Machine-learning estimates, not calculations

Q: What does ML-estimated HSE06 give for Cu on Hf's site next to Sr on Hf's site in monoclinic HfO2 [P21/c] (remark: shallow levels aren't counted)?
A: The transition level below conduction band (-3/-4) is 2.96 eV.